At the ML-r2SCAN+rVV10 shifted to the HSE06 gap level, RbPdVS4 (space group I4/mcm) shows a photon energy hν at the 10 per micron onset of direct absorption of 2.73 eV.

At the ML-r²SCAN level, TiZnMo7AuC2 (space group No. 111) shows an energy advantage of parallel spin alignment over the best alternative arrangement of 0 meV per magnetic atom.